compound, symmetry, system, theory, remark, result
β-Ga₁.₅In₀.₅O₃/β-Al₀.₂₅In₀.₂₅Ga₁.₅O₃ interface on β-Al₁.₂₅In₀.₅Ga₀.₂₅O₃(001), -, -, an ML model of a dielectric-dependent hybrid + SOC, this method failed a lab check, valence band offset ΔEv (positive if lower in β-Al₀.₂₅In₀.₂₅Ga₁.₅O₃) 0.08 eV
Ca3Ni4Al4, I-43m, -, ML-r²SCAN, -, ħω_p 2.85 eV
amorphous Sn₀.₇₇Zr₀.₂Zn₀.₀₃O₁.₉₇, -, -, ML-r2SCAN+rVV10, a learned potential made the glass, Young's modulus 129 GPa
RbPr2Ag3Te5, Cmcm, "neutral Te vacancy, Te-rich", ML-r2SCAN+rVV10, -, E_form 2.36 eV